Rough figures, taken from calculations and perturbed at random

low quartz (SiO2), nitrogen on the oxygen site next to a hydrogen atom at an interstitial site | approximate HSE06 (remark: N_O–H_i(-2) is lower with its parts further apart) | ε(0/-2) referenced to the valence band edge: 7.66 eV
4H-SiC, single N atom replacing C with the Cl-on-C substitution as its nearest neighbour | approximate HSE06 | ε(+3/+2) − E_V: 1.11 eV
wurtzite GaN, C on N's site next to Mg on Ga's site | approximate HSE06 | energy of the +4/+2 transition above the valence band top: 0.21 eV
alpha-Al2O3 (R-3c), missing oxygen atom beside the aluminum vacancy | approximate HSE06 | +1/0 thermodynamic level (from VBM): 0.46 eV